Formula & Symmetry & Case & Method & Surface energy σ [J m⁻²] \\
\hline
LiFeIr3Al & P3m1 & (10-10) surface plane & ML-DFT (r2SCAN) & 2.59 \\
La2RhAl4Ge2 & I4/mmm & (001) surface & ML-DFT (r2SCAN) & 0.72 \\
C40H32N2O4 & P-1 & (1-10) surface plane & ML-DFT (r2SCAN) & 0.06 \\
MgIrHg & Cmcm & (021) surface plane & ML-DFT (LDA) & 1.18 \\
Zn14Te12SeS & C2/m & (110) surface & ML-DFT (r2SCAN) & 0.28 \\
LiTb2Pd5 & I4/mmm & (001) surface plane & ML-DFT (r2SCAN) & 1.34 \\
Ce2CoCuSi4 & P4mm & (100) surface plane & ML-r2SCAN+rVV10 & 1.63 \\
Ce7Ti28Al2N15 & Cmcm & (130) surface plane & ML-DFT (r2SCAN) & 1.80 \\